Estimated by a model fitted to DFT

strontium stannate (001)–antimony (0001) interface by estimated r2SCAN+rVV10 (remark: this method failed a lab check: a work of adhesion's change between two substrates) → work of separation 0.62 J/m²
Pm-3m YMg(110) on Pnnm CrB4(101) by estimated r2SCAN+rVV10 → work of separation 2.98 J/m²
orthorhombic Ag₃Sn (100) deposited on monoclinic hafnium triselenide (001) by estimated r2SCAN+rVV10 (remark: this method failed a lab check: work of separation) → work of separation 0.79 J/m²
P4/mmm PdHg(101) on R-3m KLuS2(10-11) by estimated r2SCAN+rVV10 (remark: this method failed a lab check: work of separation) → work of separation 0.51 J/m²
trigonal CaMg₂Bi₂ (101̄1) deposited on cubic silicon (100) by estimated r2SCAN+rVV10 → work of separation 0.89 J/m²
S-terminated Ti₂SC (0001)–magnesium (0001) interface by estimated r2SCAN+rVV10 (remark: this method has passed no lab check, and failed one on pairs that react) → work of separation 1.86 J/m²
tetragonal Nb₃B₂ (100) deposited on tetragonal cadmium tin phosphide (101) by estimated r2SCAN+rVV10 (remark: this method failed a lab check: work of separation) → work of separation 2.93 J/m²
tetragonal bismuth oxytelluride (112) deposited on defect chalcopyrite zinc aluminum selenide (100) by estimated r2SCAN+rVV10 → work of separation 0.29 J/m²
tetragonal PdHg (101) deposited on orthorhombic BaAg₂ (112) by estimated r2SCAN+rVV10 → work of separation 1.69 J/m²
cubic perovskite rubidium calcium fluoride (110) deposited on hexagonal gallium(II) sulfide (0001) by estimated r2SCAN+rVV10 → work of separation 0.26 J/m²
hcp erbium (0001) deposited on face-centered cubic gold (111) by estimated r2SCAN+rVV10 → work of separation 3.63 J/m²
tetragonal tin dioxide (110) deposited on half-Heusler yttrium platinum antimonide (110) by estimated r2SCAN+rVV10 → work of separation 2.01 J/m²
3C-Ag (111) deposited on tetragonal trinickel phosphide (110) by estimated r2SCAN+rVV10 → work of separation 2.09 J/m²
orthorhombic platinum silicide (101) deposited on β-BiF₃ (101) by estimated r2SCAN+rVV10 (remark: this method failed a lab check: work of separation) → work of separation 0.63 J/m²
cubic HfRu (100) deposited on hexagonal lithium arsenide (0001) by estimated r2SCAN+rVV10 (remark: this method failed a lab check: work of separation) → work of separation 1.97 J/m²
cubic scandium antimonide (100) deposited on tetragonal dimolybdenum nitride (001) by estimated r2SCAN+rVV10 → work of separation 3.05 J/m²
tetragonal V₃B₂ (110) deposited on orthorhombic iron monoboride (110) by estimated r2SCAN+rVV10 → work of separation 5.15 J/m²
rhombohedral KSmS₂ (0001) deposited on tetragonal digallium pentatelluride (100) by estimated r2SCAN+rVV10 → work of separation 0.31 J/m²
tetragonal niobium arsenide (001) deposited on trigonal BaMg₂Sb₂ (0001) by estimated r2SCAN+rVV10 (remark: this method failed a lab check: work of separation) → work of separation 2.05 J/m²
Pmmn TaNi3(100) on Im-3m V(100) by estimated r2SCAN+rVV10 → work of separation 4.37 J/m²
cubic HfRu (100) deposited on hexagonal LiPd (0001) by estimated r2SCAN+rVV10 → work of separation 4.55 J/m²
P63/mmc Os(10-10) on Fm-3m GeTe(100) by estimated r2SCAN+rVV10 (remark: this method failed a lab check: work of separation) → work of separation 2.87 J/m²
orthorhombic Y₃Ge₄ (001) deposited on orthorhombic Ge₂ON₂ (100) by estimated r2SCAN+rVV10 (remark: this method failed a lab check: work of separation) → work of separation 3.22 J/m²
P42/mnm TaO2(110) on P63/mmc Ru(0001) by estimated r2SCAN+rVV10 → work of separation 2.15 J/m²
B1 potassium fluoride (100) deposited on cubic cadmium fluoride (110) by estimated r2SCAN+rVV10 → work of separation 0.85 J/m²
orthorhombic calcium titanate (010) deposited on orthorhombic barium iodide (100) by estimated r2SCAN+rVV10 → work of separation 0.35 J/m²
Fm-3m CaF2(111) on F-43m BeS(111)B by estimated r2SCAN+rVV10 → work of separation 1.02 J/m²
rutile-type ruthenium dioxide (100) deposited on cementite-type Cr₃C (011) by estimated r2SCAN+rVV10 → work of separation 4.93 J/m²
cubic Co₂MnSi (111) deposited on cubic lanthanum dihydride (111) by estimated r2SCAN+rVV10 → work of separation 3.24 J/m²
L12-ordered CuAu₃ (110) deposited on hexagonal InGaO₃ (0001) by estimated r2SCAN+rVV10 (remark: this method failed a lab check: work of separation) → work of separation 1.42 J/m²
P-31c Ti6O(0001) on Fm-3m ZrB12(111) by estimated r2SCAN+rVV10 → work of separation 8.53 J/m²
hexagonal titanium monoselenide (101̄0) deposited on cubic Ba₃SnO (100) by estimated r2SCAN+rVV10 → work of separation 1.11 J/m²